# Machine-learning estimates for known or invented materials (not calculations)

[ML-r2SCAN] LiHoSn (P63mc): K_0 = 57 GPa
[ML-r2SCAN] YZrCu4 (P4/mmm): predicted band gap E_g = 0.00 eV
[ML-r2SCAN] Gd2Nb4AlP6O29 (P21): predicted band gap E_g = 0.08 eV
[ML-HSE06] Gd2Zn2O5 (C2/m), Cl_O defect (remark: further charges may be stable): (+1/0) level relative to the valence band maximum = 3.85 eV
[ML-r2SCAN+rVV10 with HSE06 band edges] monolayer InSe on HfTe2 (remark: this method failed a lab check): n-type barrier height = 0.81 eV
[ML-r2SCAN+rVV10] AgZnGaAl2 (P21/m), (10-2) face: surface formation energy = 0.90 J/m^2
[ML-r2SCAN+rVV10 with HSE06 band edges] PrCd(111) on top of Si2CN4(100) (remark: this method failed a lab check; 4f levels left out): n-type barrier height = 2.43 eV
[ML-r2SCAN] Ti (titanium) (P63/mmc), dilute solid solution of gold: E_sol relative to the pure solute element = -0.86 eV